These calculated values have been blurred a little, so none is exact

Crystal	Space group	Case	Method	Remark	Result
C	Fd-3m	O replacing a C atom paired with substitutional S on the C sublattice	approximate HSE06	O_C–S_C(-2) has rearranged away from the named sites	energy lowering upon pairing, O_C(-2) + S_C(0) → O_C–S_C(-2) 6.15 eV
rutile SnO2	-	substitutional Sb on the Sn sublattice next to interstitial H	approximate HSE06	-	binding energy of the pair in charge state +2 -0.48 eV
α-Al2O3	-	one Y atom in place of a host Al atom directly beside N on the O sublattice	approximate HSE06	N_O–Y_Al(+4) may not be converged; the host may rearrange around N_O–Y_Al(+4)	binding energy of the pair in charge state +4 0.66 eV
silicon	-	In on Si's site next to interstitial Cu	approximate HSE06	-	complex binding energy for total charge 0 0.58 eV
wurtzite ZnO	P63mc	Ag on Zn's site next to a vacancy of Zn	approximate HSE06	-	binding energy for all-neutral constituents 0.77 eV
polar orthorhombic HfO2	Pca21	nearest-neighbor pair of Mg in place of one Hf atom and La replacing a Hf atom	approximate HSE06	the host may rearrange around Mg_Hf(0)	complex binding energy, La_Hf(-1) + Mg_Hf(0) → La_Hf–Mg_Hf(-1) 0.78 eV
SiGe, ordered as zinc blende (the real alloy is random)	-	complex of substitutional P on the Ge sublattice and substitutional P on the Ge sublattice	approximate HSE06	P_Ge–P_Ge(0) can rearrange into a lower defect; P_Ge–P_Ge can rearrange into a lower defect	binding energy of the neutral pair 0.25 eV
4H-SiC	-	N at a site normally held by C paired with a single F atom replacing C at nearest-neighbour distance	approximate HSE06	-	binding energy (attraction positive) for F_C(+1) + N_C(+1) → F_C–N_C(+2) -0.33 eV
α-quartz SiO2	-	As in place of one Si atom paired with substitutional As on the Si sublattice	approximate HSE06	the host may rearrange around As_Si–As_Si(0)	energy lowering upon pairing, As_Si(-1) + As_Si(+1) → As_Si–As_Si(0) 1.58 eV
wurtzite GaN	-	complex of substitutional B on the Ga sublattice and Mn substituting for Ga	approximate HSE06	-	binding energy for all-neutral constituents 0.63 eV
zinc-blende ZnTe	-	V_Te-V_Zn complex	approximate HSE06	v_Te can rearrange into a lower defect	binding energy of the pair in charge state 0 1.98 eV
zinc-blende GaAs	F-43m	Ga occupying one As site in the first coordination shell of Se occupying one As site	approximate HSE06	-	binding energy (attraction positive) for Ga_As(-1) + Se_As(+1) → Ga_As–Se_As(0) 0.32 eV